Approximate values: calculated results with some random noise added.

Turning to a MoTeS/WSeTe heterobilayer (remark: unreliable, as it has next to no gap; this method failed a lab check: barrier for holes), the approximate r2SCAN+rVV10 with HSE06 band edges hole barrier from the lower sheet into the upper amounts to about 1.6 eV.
The approximate r2SCAN+rVV10 with HSE06 band edges prediction for the hole barrier from the lower sheet into the upper of a PtSeTe/WSi$_2$N$_4$ heterobilayer (remark: this method failed a lab check: barrier for holes) is -1.00 eV.
Going by approximate r2SCAN+rVV10 with HSE06 band edges, the hole barrier from the lower sheet into the upper for a PtTeSe/Bi$_2$Te$_2$Se heterobilayer (remark: this method failed a lab check: barrier for holes) should be about 0.57 eV.
Modelling an YOBr/BN heterobilayer (remark: this method failed a lab check: barrier for holes) with approximate r2SCAN+rVV10 with HSE06 band edges, one finds that the hole barrier from the lower sheet into the upper is about 1.35 eV.
Approximate r2SCAN+rVV10 with HSE06 band edges | an YOI/Mo$_{0.5}$W$_{0.5}$Te$_2$ heterobilayer (remark: this method failed a lab check: barrier for holes) | hole barrier from the lower sheet into the upper | 1.93 eV
